Estimated by a model fitted to DFT

{"compound": "film of HfIr3 (110) [Pm-3m] on Hf5Te4 (110) [I4/m]", "method": "surrogate r²SCAN+rVV10", "work of separation per unit area [J m-2]": 3.23}
{"compound": "film of ZrGe (001) [Pnma] on CuInSe2 (101) [I-42d]", "method": "surrogate r²SCAN+rVV10", "remark": "this method failed a lab check: work of separation", "work of separation per unit area [J m-2]": 1.18}
{"compound": "film of Au (111) [Fm-3m] on YPt3 (100) [Pm-3m]", "method": "surrogate r²SCAN+rVV10", "work of separation per unit area [J m-2]": 2.89}
{"compound": "Ccce AuSn4(001) on R3m GeTe(11-20)", "method": "surrogate r²SCAN+rVV10", "remark": "this method failed a lab check: work of separation", "work of separation per unit area [J m-2]": 0.68}
{"compound": "film of Sc5Si3 (0001) [P63/mcm] on CaF2 (111) [Fm-3m]", "method": "surrogate r²SCAN+rVV10", "remark": "this method failed a lab check: work of separation", "work of separation per unit area [J m-2]": 0.89}
{"compound": "film of Pt3Ge2 (100) [Pnma] on NiSi2 (111) [Fm-3m]", "method": "surrogate r²SCAN+rVV10", "work of separation per unit area [J m-2]": 3.28}
{"compound": "film of Si (111) [Fd-3m] on AlP (111)B [F-43m]", "method": "surrogate r²SCAN+rVV10", "work of separation per unit area [J m-2]": 2.05}
{"compound": "film of Cr (110) [Im-3m] on ZnV2O6 (001) [C2/m]", "method": "surrogate r²SCAN+rVV10", "remark": "this method failed a lab check: work of separation", "work of separation per unit area [J m-2]": 3.17}
{"compound": "film of PrCd (110) [Pm-3m] on WO3 (001) [P4/nmm]", "method": "surrogate r²SCAN+rVV10", "remark": "this method failed a lab check: work of separation", "work of separation per unit area [J m-2]": 2.46}
{"compound": "Pm-3m ScRh3(100) on Fm-3m LiF(100)", "method": "surrogate r²SCAN+rVV10", "remark": "this method failed a lab check: work of separation", "work of separation per unit area [J m-2]": 0.85}
{"compound": "film of ScRh3 (100) [Pm-3m] on CaAg (001) [Cmcm]", "method": "surrogate r²SCAN+rVV10", "work of separation per unit area [J m-2]": 3.05}
{"compound": "film of Co2MnGa (110) [Fm-3m] on Na (100) [Im-3m]", "method": "surrogate r²SCAN+rVV10", "work of separation per unit area [J m-2]": 1.28}
{"compound": "film of AlP (110) [F-43m] on Ge2ON2 (110) [Cmc21]", "method": "surrogate r²SCAN+rVV10", "work of separation per unit area [J m-2]": 1.72}
{"compound": "Pna21 ZnGeN2(010) on P63mc AlN(10-10)", "method": "surrogate r²SCAN+rVV10", "work of separation per unit area [J m-2]": 2.25}
{"compound": "film of LaTaO4 (001) [P21/c] on GaSb (110) [F-43m]", "method": "surrogate r²SCAN+rVV10", "work of separation per unit area [J m-2]": 0.45}
{"compound": "Fd-3m Si(111) on I-42d SiO2(110)", "method": "surrogate r²SCAN+rVV10", "work of separation per unit area [J m-2]": 1.97}